A fitted model's guesses

Calculations on a cubic CaS(100)/cubic K3AuO(100) junction with ML-r2SCAN+rVV10 (remark: this method failed a lab check) yield a work of separation of 0.59 J/m2.

Calculations on SrIrIn (Pnma) with ML-r2SCAN yield an estimated VBM–CBM gap of 0.00 eV.

Calculations on the (001) surface of Sr8PdCu2 (C2/m) with ML-r2SCAN yield a work function φ of 2.58 eV.

Calculations on amorphous Si18Sb56Te26 with ML-r2SCAN with HSE06's shift (remark: a learned potential made the glass; this method failed a lab check) yield an estimated Eg (Tauc) of 0.34 eV.

Calculations on AlS3 (No. 1) with ML-r2SCAN yield a ΔHf of -0.71 eV atom⁻¹.

Calculations on the (1 3 0) surface plane of Ba2ZnSb2 (No. 36) with ML-r2SCAN+rVV10 yield an E_vac − E_VBM of 3.23 eV.

With ML-r2SCAN+rVV10 with HSE06 band edges, we obtain for a cubic LiI(100)/orthorhombic K2PtS2(001) heterostructure a valence band offset of LiI with respect to K2PtS2 of -2.97 eV.

With an ML model of a learned potential, we obtain for amorphous Ge12Si23Se65 a density ρ of 3.35 g/cm^3.